| Compound | Space group | System | Functional | Result |
|---|---|---|---|---|
| Au₂AlIn | Fm3̄m, no. 225 | (331) surface plane | ML-RPBE | adsorption energy of N by RPBE 0.50 eV |
| Ni₄Pd₃Rh₉ | P4̄2m, no. 111 | (001) surface plane | ML-r2SCAN | adsorption energy of H2O by r2SCAN -0.44 eV |
| OB | I4₁/amd, no. 141 | (001) surface plane | ML-RPBE | adsorption energy of S by RPBE 0.30 eV |
| Hf₄MoP₂ | Cmcm, no. 63 | (130) surface plane | an ML model of the study of adsorption in HSE06+D4 (starting from r2SCAN's structures) | adsorption energy of S by HSE06+D4 -3.77 eV |
| TiAs | P6₃/mmc, no. 194 | (112̄2) surface plane | ML-r2SCAN | adsorption energy of H by r2SCAN -0.69 eV |
| Ir₃Al | R3̄m, no. 166 | (0001) surface plane | ML-r2SCAN | adsorption energy of H2O by r2SCAN -0.57 eV |
| ZnGe₂P | Pmm2, no. 25 | (001) surface plane | ML-RPBE | adsorption energy of N by RPBE 0.82 eV |
| CAuAs | P6₃/mmc, no. 194 | (101̄2) surface plane | an ML model of the study of adsorption in HSE06 (starting from r2SCAN's structures) | adsorption energy of O by HSE06 1.28 eV |
| TiV4GeB2 | I4/mcm | (001) surface | an ML model of the study of adsorption in HSE06+D4 (starting from r2SCAN's structures) | adsorption energy of CO by HSE06+D4 -3.88 eV |
| CuTe₆Cl₂ | P1̄, no. 2 | (100) surface plane | ML-r2SCAN | adsorption energy of N by r2SCAN 2.11 eV |
| Ba₄ZrSc₄Ag₂Se₁₃ | C2/m, no. 12 | (201̄) surface plane | an ML model of the study of adsorption in HSE06 (starting from r2SCAN's structures) | adsorption energy of CO by HSE06 -0.48 eV |
| AgCdCr₄Se₈ | F4̄3m, no. 216 | (311) surface plane | ML-RPBE | adsorption energy of O by RPBE 0.72 eV |